# Learned estimates of DFT results for materials that may not exist

* (31̄2̄1) NiHf(BO₃)₂ surface [R3̄]: ML-r²SCAN ΔE_H₂O* (r2SCAN) -1.25 eV
* Y₂SiO₅(1̄11) covered by TiAl(101): ML-r²SCAN+rVV10 with HSE06 band edges electron injection barrier 2.18 eV
* amorphous Bi₉As₇Te₂₉Se₅₅: ML-r²SCAN with HSE06's shift (remark: a learned potential made the glass; this method failed a lab check) predicted Tauc gap 0.96 eV
* Ag₃TeCl [P2₁]: ML-r²SCAN hole eff. mass 0.81 m₀